Machine-learning estimates, not calculations

Calculations on Sr3Ti2O7(001) on a MnSe(100) substrate with ML-predicted r2SCAN+rVV10 yield a work of separation of 1.2 J/m².
With ML-predicted r2SCAN+rVV10, we obtain for Ba2ZnN2(110) on a Zn2SnO4(001) [spinel (100)] substrate a work of separation of 2.2 J/m².
With ML-predicted r2SCAN+rVV10, we obtain for SrHg(110) on a VIr3(100) substrate a work of separation of 2.8 J/m².
With ML-predicted r2SCAN+rVV10, we obtain for Ni3Si(100) on a BaO(100) substrate (remark: this method failed a lab check: work of separation) a work of separation of 1.3 J/m².
With ML-predicted r2SCAN+rVV10, we obtain for Zr5Te4(100) on a HfN(100) substrate a work of separation of 0.8 J/m².
Calculations on the spinel-type MgGa2O4(001)–Sr(001) interface with ML-predicted r2SCAN+rVV10 (remark: this method failed a lab check: a work of adhesion's change between two substrates) yield a work of separation of 1.2 J/m².
With ML-predicted r2SCAN+rVV10, we obtain for Pt2Ge3(201) on a Ni2In3(01-11) substrate a work of separation of 1.9 J/m².
Calculations on SrNb4O6(001) on a NiMnSb(100) substrate with ML-predicted r2SCAN+rVV10 yield a work of separation of 2.2 J/m².
Calculations on CuSbS2(001) on a SrH2(001) substrate with ML-predicted r2SCAN+rVV10 yield a work of separation of 1.1 J/m².
With ML-predicted r2SCAN+rVV10, we obtain for PtGeSe(010) on a monoclinic Ga2O3(100) substrate a work of separation of 0.4 J/m².
With ML-predicted r2SCAN+rVV10, we obtain for Ta2AlC(0001) on a wurtzite CuI(10-10) substrate (remark: this method failed a lab check: work of separation) a work of separation of 1.7 J/m².
With ML-predicted r2SCAN+rVV10, we obtain for cubic GeTe(110) on a CdGeAs2(101) substrate a work of separation of 0.5 J/m².